Neural-network predictions for materials that may not exist

At the ML-DFT (PBEsol) level, Al3V2Ir2Rh3 (Cmcm) shows a modulus of rigidity (G) of 100 GPa.